Zr3Au on 6H-SiC (000-1) by ML-r2SCAN with HSE06 band edges (remark: this method failed a lab check) => electron barrier 0.91 eV